Surrogate-model predictions

When LaCuOSe(102) [P4/nmm] covered by Cu(100) [Fm-3m] is calculated with ML-r2SCAN+rVV10 (remark: this method failed a lab check: work of separation), the work of separation per unit area is 1.25 J m-2. We ran ML-r2SCAN+rVV10 on Ir(001) on NbN(110) (rock salt structure) (remark: this method has passed no lab check, and failed one on pairs that react) and found that its interface separation energy is 4.48 J m-2. We ran ML-r2SCAN+rVV10 on CuAu$_{3}$(110) [Pm-3m] covered by NdPt$_{2}$(110) [Fd-3m] and found that its work of separation per unit area is 3.24 J m-2. When ZnCr$_{2}$O$_{4}$(100) [Fd-3m] covered by V(100) [Im-3m] is calculated with ML-r2SCAN+rVV10 (remark: this method failed a lab check: work of separation), the work of separation per unit area is 3.71 J m-2. When Y$_{5}$Si$_{3}$(0001) [P6$_{3}$/mcm] covered by TiRu(110) [Pm-3m] is calculated with ML-r2SCAN+rVV10, the work of separation per unit area is 3.21 J m-2. We ran ML-r2SCAN+rVV10 on R-3m YOF(0001) on Pmn21 Cu3PSe4(010) and found that its work of separation per unit area is 0.33 J m-2. We ran ML-r2SCAN+rVV10 on P6/mmm VB2(10-12) on Pm-3n Mo3Si(111) and found that its work of separation per unit area is 4.95 J m-2. We ran ML-r2SCAN+rVV10 on TmAu(100) [Pm-3m] covered by PdTe$_{2}$(0001) [P-3m1] and found that its work of separation per unit area is 2.55 J m-2. When Ni(001) on N-terminated TaN(10−12) (tungsten carbide structure) is calculated with ML-r2SCAN+rVV10 (remark: this method has passed no lab check, and failed one on pairs that react), the interface separation energy is 3.1 J m-2. We ran ML-r2SCAN+rVV10 on SnSb$_{2}$Te$_{4}$(0001) [R-3m] covered by TaB$_{2}$(10-11) [P6/mmm] (remark: this method failed a lab check: work of separation) and found that its work of separation per unit area is 0.76 J m-2. When FeAs$_{2}$(010) [Pnnm] covered by InNbO$_{4}$(010) [P2/c] is calculated with ML-r2SCAN+rVV10, the work of separation per unit area is 0.75 J m-2. When KBiS$_{2}$(10-14) [R-3m] covered by VB$_{2}$(10-12) [P6/mmm] is calculated with ML-r2SCAN+rVV10 (remark: this method failed a lab check: work of separation), the work of separation per unit area is 2.28 J m-2. We ran ML-r2SCAN+rVV10 on NbRh$_{3}$(110) [Pm-3m] covered by NbGe$_{2}$(10-10) [P6$_{2}$22] and found that its work of separation per unit area is 4.67 J m-2. When Pm-3m Ni3Si(110) on P63/m Nb3Se4(10-10) is calculated with ML-r2SCAN+rVV10, the work of separation per unit area is 2.31 J m-2. When Zr(0001) on W-ended WC(0001) (tungsten carbide structure) is calculated with ML-r2SCAN+rVV10 (remark: this method has passed no lab check, and failed one on pairs that react), the interface separation energy is 4.53 J m-2. When SiO$_{2}$(100) [I-42d] covered by ZrSi(001) [Cmcm] is calculated with ML-r2SCAN+rVV10 (remark: this method failed a lab check: work of separation), the work of separation per unit area is 2.25 J m-2. We ran ML-r2SCAN+rVV10 on Ir(111) on Si-ended La2SiO5(010) (X1 oxyorthosilicate structure) (remark: this method failed a lab check: a work of adhesion's change between two substrates) and found that its interface separation energy is 1.07 J m-2. When PbZrO$_{3}$(100) [Pbam] covered by Cr(110) [Im-3m] is calculated with ML-r2SCAN+rVV10 (remark: this method failed a lab check: work of separation), the work of separation per unit area is 1.02 J m-2. When ScPd$_{3}$(110) [Pm-3m] covered by ZrSi$_{2}$(021) [Cmcm] is calculated with ML-r2SCAN+rVV10, the work of separation per unit area is 3.69 J m-2. When Nb$_{2}$O$_{5}$(100) [C2/c] covered by Nb$_{4}$AlC$_{3}$(0001) [P6$_{3}$/mmc] is calculated with ML-r2SCAN+rVV10 (remark: this method failed a lab check: work of separation), the work of separation per unit area is 2.91 J m-2. We ran ML-r2SCAN+rVV10 on Fm-3m Co2MnSi(211) on Cmcm BaPd(111) and found that its work of separation per unit area is 2.32 J m-2. We ran ML-r2SCAN+rVV10 on Im-3m Na(100) on Pa-3 PtP2(100) (remark: this method failed a lab check: work of separation) and found that its work of separation per unit area is 1.55 J m-2. When TiGe$_{2}$(111) [Fddd] covered by TiSi(110) [Pnma] is calculated with ML-r2SCAN+rVV10, the work of separation per unit area is 2.6 J m-2. We ran ML-r2SCAN+rVV10 on Sr$_{3}$V$_{2}$O$_{8}$(0001) [R-3m] covered by Pd(100) [Fm-3m] (remark: this method failed a lab check: work of separation) and found that its work of separation per unit area is 0.85 J m-2.